Estimated by a model fitted to DFT

According to ML-estimated r2SCAN+rVV10, the Ta2Si(101)/HfO2(001) (Pbca) interface (remark: this method failed a lab check: work of separation) has a work of separation of 2.24 J/m².
At the ML-estimated r2SCAN+rVV10 level, the TmTl(100)/rhombohedral Al2O3(11-23) interface (remark: this method failed a lab check: work of separation) shows a work of separation of 2.61 J/m².